Surrogate-model predictions

According to ML-estimated r2SCAN+rVV10, LaCu2(10-11)/Nb6C5(110) has a work of separation per unit area of 2.9 J m⁻².

According to ML-estimated r2SCAN+rVV10, V2AlC(0001)/Ag2F(10-10) has a work of separation per unit area of 3.25 J m⁻².

According to ML-estimated r2SCAN+rVV10, PrHg(110)/MoP2(021) has a work of separation per unit area of 2.26 J m⁻².

According to ML-estimated r2SCAN+rVV10, V2B3(111)/Mo(100) has a work of separation per unit area of 4.7 J m⁻².